Surrogate-model predictions

rhombohedral perovskite lanthanum aluminate, Be–F complex (Be_La–F_i); ML-predicted HSE06; pairing energy for Be_La (q = +1) + F_i (q = 0) → (Be_La-F_i) (q = +1) (> 0 is attractive) 1.65 eV